According to ML-r2SCAN+rVV10, Cs2ZnGeTe4 (space group Ibam) has a formation energy of -0.8 eV/atom. At the ML-r2SCAN level, Ca3GeO4 (space group Pmn21) shows a formation energy of -2.7 eV/atom.